Machine-learning estimates, not calculations

cubic boron nitride, I-for-N substitution adjacent to interstitial Be by ML-predicted DFT-HSE06 => binding energy (positive if they attract) (I_N(+2) + Be_i(0) → I_N–Be_i(+2)) 0.82 eV
Si (elemental silicon), substitutional Au adjacent to interstitial Co by ML-estimated DFT-HSE06 => binding energy (positive if they attract) (Au_Si(-1) + Co_i(0) → Au_Si–Co_i(-1)) 1.36 eV
alpha-quartz silicon(IV) oxide, Be-for-Si substitution adjacent to a C-for-O substitution by surrogate DFT-HSE06 => binding energy (positive if they attract) (between neutral defects) 5.38 eV
2H-MoS2 in P63/mmc, Al on Mo's site next to Te on S's site by surrogate DFT-HSE06 => binding energy (positive if they attract) (between neutral defects) 0.6 eV
monoclinic hafnium(IV) oxide, Al-for-Hf substitution adjacent to an O interstitial by ML-estimated DFT-HSE06 => binding energy (positive if they attract) (Al_Hf(-1) + O_i(+2) → Al_Hf–O_i(+1)) 1.69 eV
rutile germanium(IV) oxide in P42/mnm, no. 136, Ca-for-Ge substitution adjacent to interstitial Ni by estimated DFT-HSE06 => binding energy (positive if they attract) (Ca_Ge(-2) + Ni_i(+1) → Ca_Ge–Ni_i(-1)) 1.23 eV
4H-carborundum, O-for-C substitution adjacent to a Sn-for-C substitution by ML-predicted DFT-HSE06 => binding energy (positive if they attract) (between neutral defects) 1.39 eV
tetragonal rutile tin(IV) oxide, Li-for-Sn substitution adjacent to a Si-for-Sn substitution by estimated DFT-HSE06 => binding energy (positive if they attract) (Li_Sn(+1) + Si_Sn(0) → Li_Sn–Si_Sn(+1)) 1.18 eV
sapphire (aluminum(III) oxide), Zr-for-Al substitution adjacent to interstitial Cl by surrogate DFT-HSE06 => binding energy (positive if they attract) (Zr_Al(-1) + Cl_i(-1) → Zr_Al–Cl_i(-2)) 0.87 eV
anatase titanium(IV) oxide, Hf-for-Ti substitution adjacent to interstitial C by ML-estimated DFT-HSE06 => binding energy (positive if they attract) (Fermi level at mid-gap) 0.05 eV
AlN (aluminium nitride), interstitial Li adjacent to interstitial Li by ML-predicted DFT-HSE06 => binding energy (positive if they attract) (Fermi level at the conduction band's bottom) 1.32 eV
GaN (gallium mononitride), Ga-site vacancy adjacent to interstitial O by ML-predicted DFT-HSE06 => binding energy (positive if they attract) (Fermi level at mid-gap) 2.24 eV
zinc-blende SiGe, Si-site vacancy adjacent to interstitial K, ordered mixed crystal by ML-predicted DFT-HSE06 => binding energy (positive if they attract) (between neutral defects) 1.59 eV
bixbyite diindium trioxide in Ia-3, no. 206, Cd-for-In substitution adjacent to a Fe-for-In substitution by ML-predicted DFT-HSE06 => binding energy (positive if they attract) (between neutral defects) 0.5 eV
HfSiO4 in I41/amd, Ba on Hf's site next to Nb on Si's site by surrogate DFT-HSE06 => binding energy (positive if they attract) (Ba_Hf(+1) + Nb_Si(+1) → Ba_Hf–Nb_Si(+2)) 0.05 eV
2H-tungsten(IV) selenide, C-for-Se substitution adjacent to a Re-for-W substitution by ML-DFT-HSE06 => binding energy (positive if they attract) (C_Se(0) + Re_W(+1) → C_Se–Re_W(+1)) 0.1 eV